Machine-learning estimates, not calculations

Task: estimate the ML-HSE06 result for the As_Ga-Sn_Ga complex in crystalline InGaZnO4, with Ga and Zn ordered in rows.
Answer: binding energy (positive if they attract) (As_Ga(0) + Sn_Ga(+1) → As_Ga–Sn_Ga(+1)) 0.09 eV

Task: estimate the surrogate HSE06 result for a nearest-neighbor pair of copper in place of one hafnium atom and calcium replacing a hafnium atom in monoclinic HfO2 (remark: shallow levels aren't counted).
Answer: 0/-1 thermodynamic level (from VBM) 0.83 eV

Q: What does ML-HSE06 give for the Li_Ga-Sc_Ga complex in beta-Ga2O3?
A: The binding energy (positive if they attract) (Fermi level at mid-gap) is 0.12 eV.

Q: What does ML-estimated HSE06 give for B occupying one Zr site as a nearest neighbour of Ti on the Zr sublattice in Hf0.5Zr0.5O2 in hafnia's polar orthorhombic form, with Hf and Zr in alternate (001) planes (remark: shallow levels aren't counted)?
A: The energy of the 0/-1 transition above the valence band top is 1.11 eV.